# Surrogate-model predictions for real and hypothetical materials (not simulated directly)

Ni2Al9 (P21/c)
functional: ML-r2SCAN
plasma energy: 4.4 eV

FeIn₇Tm₃Si₄ (P2/m)
functional: ML-r2SCAN
plasma energy: 2.8 eV

Sr2RuRhO6 (R-3m)
functional: ML-r2SCAN
plasma energy: 1.0 eV

Nb₉Ti₁₂Ta₃Sb₂As₆ (R32)
functional: ML-r2SCAN
plasma energy: 2.4 eV

Al₃NbTi₈Hf₄N₄ (P4/mmm)
functional: ML-r2SCAN
plasma energy: 2.6 eV

Pd₃Ag₅SrBa₁₂ (Cmcm)
functional: ML-r2SCAN
plasma energy: 1.7 eV

MgPd7As2 (I4/mmm)
functional: ML-r2SCAN
plasma energy: 4.4 eV

Y2NiCu3Ge4 (P-4m2)
functional: ML-r2SCAN
plasma energy: 4.9 eV

BaAg4Zn5 (P4/mmm)
functional: ML-r2SCAN
plasma energy: 6.0 eV

AlCr₃V (Cm)
functional: ML-r2SCAN
plasma energy: 2.0 eV

Pd₅ZrP (P4/mmm)
functional: ML-r2SCAN
plasma energy: 2.9 eV

TiTaMo6 (P4/mmm)
functional: ML-r2SCAN
plasma energy: 7.1 eV